At the ML-r²SCAN with HSE06 band edges level, Tl on Y's site in Y3TcO7 (Amm2) (remark: further charges may be stable) shows an acceptor level (0/-) above Ev of 1.15 eV. According to ML-r²SCAN+rVV10 with HSE06 band edges, a Mo self-interstitial (Mo_i) in ordered W0.5Mo0.5S2 (#35) (remark: further charges may be stable) has an acceptor level (0/-) above Ev of 1.22 eV. According to ML-r²SCAN with HSE06 band edges, C incorporated on the As sublattice (C_As) in LaZnAsO (#129) (remark: further charges may be stable) has an acceptor level (0/-) above Ev of 0.26 eV. According to ML-r²SCAN with HSE06 band edges, Ni on Ag's site in Ag2SiSe3 (Cc) (remark: further charges may be stable) has an acceptor level (0/-) above Ev of 1.55 eV. At the ML-HSE level, W incorporated on the Nb sublattice (W_Nb) in Cd4RhNbO8 (#65) (remark: further charges may be stable) shows an acceptor level (0/-) above Ev of 2.33 eV. At the ML-HSE level, Mg on Al's site in AgHg2AlTe4 (I-42m) (remark: further charges may be stable) shows an acceptor level (0/-) above Ev of 0.03 eV. According to ML-HSE, Se on N's site in Zn3WN4 (Pmn21) (remark: further charges may be stable) has an acceptor level (0/-) above Ev of 3.25 eV. According to ML-DD-RSH-CAM, As incorporated on the Se sublattice (As_Se) in CuMg2GaSe4 (#121) (remark: further charges may be stable) has an acceptor level (0/-) above Ev of 1.90 eV. According to ML-HSE, N incorporated on the S sublattice (N_S) in arsenic trisulfide (#2) (remark: further charges may be stable) has an acceptor level (0/-) above Ev of 0.83 eV. According to ML-HSE, Fe on Mg's site in Mg3Sb2 (P-3m1) (remark: further charges may be stable) has an acceptor level (0/-) above Ev of 0.57 eV. According to ML-r²SCAN with HSE06 band edges, Pr vacancy in RbPrHP3O10 (P-1) (remark: further charges may be stable; 4f levels left out) has an acceptor level (0/-) above Ev of 1.82 eV. According to ML-HSE, a vacant O site (Va_O) in Tl4ZrO4 (#2) (remark: further charges may be stable) has an acceptor level (0/-) above Ev of 2.25 eV. At the ML-r²SCAN with HSE06 band edges level, Fe on Hf's site in Hf2N2Se (P63/mmc) (remark: further charges may be stable) shows an acceptor level (0/-) above Ev of 0.21 eV. At the ML-r²SCAN+rVV10 with HSE06 band edges level, V on Sc's site in SrScAgSe2S (Cmcm) (remark: further charges may be stable) shows an acceptor level (0/-) above Ev of 0.93 eV. At the ML-HSE level, a vacant C site (Va_C) in LiSr4CuO4(CO3)2 (#121) (remark: further charges may be stable) shows an acceptor level (0/-) above Ev of 1.77 eV. At the ML-HSE level, antisite S on the Hf sublattice (S_Hf) in Gd2HfS5 (#62) (remark: further charges may be stable) shows an acceptor level (0/-) above Ev of 1.26 eV. At the ML-r²SCAN+rVV10 with HSE06 band edges level, a vacant As site (Va_As) in AlGa2As3 (#9) (remark: further charges may be stable) shows an acceptor level (0/-) above Ev of 0.86 eV. According to ML-HSE, B incorporated on the Ge sublattice (B_Ge) in germanium diselenide (#43) (remark: further charges may be stable) has an acceptor level (0/-) above Ev of 0.74 eV. According to ML-HSE, a vacant Zn site (Va_Zn) in Zn2InO2N (#36) (remark: further charges may be stable) has an acceptor level (0/-) above Ev of 1.23 eV. According to ML-r²SCAN with HSE06 band edges, Mg on Cu's site in CuGaO2 (R-3m) (remark: further charges may be stable) has an acceptor level (0/-) above Ev of 2.54 eV. According to ML-HSE, W incorporated on the Sb sublattice (W_Sb) in InGa2Sb3 (#9) (remark: further charges may be stable) has an acceptor level (0/-) above Ev of 0.16 eV. At the ML-DD-RSH-CAM level, W on Ta's site in NdTa3O9 (C2/m) (remark: further charges may be stable; 4f levels left out) shows an acceptor level (0/-) above Ev of 4.62 eV. At the ML-r²SCAN+rVV10 with HSE06 band edges level, Sm on Th's site in ThCl4 (I41/amd) (remark: further charges may be stable; 4f levels left out) shows an acceptor level (0/-) above Ev of 1.08 eV. According to ML-r²SCAN with HSE06 band edges, Ge incorporated on the N sublattice (Ge_N) in Ba2O(CN2) (#166) (remark: further charges may be stable) has an acceptor level (0/-) above Ev of 2.21 eV.